Estimated by a model fitted to DFT

According to ML-r2SCAN+rVV10, trigonal HfSe2 (0001) deposited on monoclinic PbTi3O7 (001) has a work of separation (WoS) of 0.42 J/m².
At the ML-r2SCAN+rVV10 level, cubic TiNiSn (100) deposited on hexagonal InN (11-20) shows a work of separation (WoS) of 3.01 J/m².